# Properties predicted by machine learning for known or invented materials

ML-r²SCAN with HSE06 band edges run on SrGa2B2O7 (#63), native oxygen interstitial, Δμ at the growth limit of lowest defect ΔH_f (remark: further charges may be stable) finished: formation energy with Fermi level in mid gap = 2.5 eV
ML-DFT (r2SCAN) run on ordered LiIn0.5Ga0.5S2 (#82) finished: estimated band gap = 3.1 eV
ML-r²SCAN+rVV10 run on NaGdBr4 (P-1) finished: estimated band gap = 3.1 eV
ML-DFT (r2SCAN) run on Sc15Al8Cu5PdBr3 (#115) finished: bulk modulus = 79 GPa
ML-r²SCAN+rVV10 run on Pbcn CaNb2O6 (010)/P6_3/mmc MoSe2 (0001) interface (remark: this method failed a lab check) finished: work of separation = 0.3 J/m²
ML-r²SCAN+rVV10 with HSE06 band edges run on Fm-3m Cu (100)/I-42d MgSiAs2 (101), coincidence cell 2 (remark: this method failed a lab check) finished: electron barrier = 0.9 eV
ML-DFT (r2SCAN) run on amorphous Co64B13P23 (at.%) (remark: a learned potential made the glass) finished: density = 7.5 g/cm³
ML-r²SCAN with HSE06 band edges run on Mg4Mo6O15 (#42), tungsten dopant on a molybdenum site, Δμ at the growth limit of lowest defect ΔH_f (remark: further charges may be stable) finished: formation energy with Fermi level in mid gap = 0.1 eV
ML-DFT (r2SCAN) run on amorphous Ta2O5–Al2O3 (79 mol% Ta2O5, 21 mol% Al2O3) (remark: a learned potential made the glass) finished: estimated gap with tail states = 3.6 eV
ML-DFT (r2SCAN) run on Li3MgAgSnF12 (#2) finished: hole mass = 13 m_e
ML-DFT (r2SCAN) run on Cu alloyed with Mg (T = 600 K) finished: free energy of segregation to grain boundaries = -0.5 eV
ML-DFT (r2SCAN) run on body-centered tetragonal indium metal, dilute Si solute finished: heat of solution from its element = 1.2 eV
ML-hybrid DFT (HSE06) run on MnRh2S4 (#227) finished: electronic permittivity = 10
ML-DFT (r2SCAN) run on NaSrCaGeN3 (#15) finished: bulk modulus = 82 GPa
ML-r²SCAN with HSE06's shift run on amorphous In22Ge19Sb33Se26 (at.%) (remark: a learned potential made the glass; this method failed a lab check) finished: estimated Tauc gap = 0.3 eV
ML-r²SCAN+rVV10 run on amorphous Nb69Co31 oxide (remark: a learned potential made the glass) finished: formation energy = -2.6 eV/atom